formula & space group & functional & bulk modulus [GPa] \\
\hline
La$_{3}$Al$_{4}$CrSn$_{2}$Pd$_{2}$ & No. 12 & ML-r²SCAN & 79 \\